## Ti₃As₄ (titanium arsenide) (P4₂/mnm)
ML-DFT (PBEsol) results
bulk modulus: 117 GPa

## SiSn₇As₁₆ (C222)
ML-r2SCAN+rVV10 results
bulk modulus: 33.9 GPa

## Cs₃AgS₂ (cesium silver sulfide) (R-3c)
ML-r2SCAN+rVV10 results
bulk modulus: 17.0 GPa

## SrYAgS₃ (strontium yttrium silver sulfide) (C2/m)
ML-DFT (r2SCAN) results
bulk modulus: 62 GPa